{"compound": "PdGa on a GaP(001) substrate", "method": "ML-r2SCAN with HSE06 band edges", "remark": "this method failed a lab check", "n-type barrier height [eV]": 1.36}